Predictions of a model fitted to DFT for materials that may not exist (not first-principles results).

Calculations on HfTi2Se6 (C2/c) with ML-r²SCAN yield a static dielectric constant of 49.3. Calculations on RbGd<sub>2</sub>CuSe<sub>4</sub> (Cmcm, No. 63) with ML-r²SCAN yield a static dielectric constant of 14.5. Calculations on Na<sub>5</sub>TiCo<sub>2</sub>Sn<sub>10</sub> (R-3, No. 148) with ML-HSE yield a static dielectric constant of 27.7. Calculations on Zn<sub>2</sub>TiO<sub>4</sub> (C2, No. 5) with ML-r²SCAN yield a static dielectric constant of 22.9.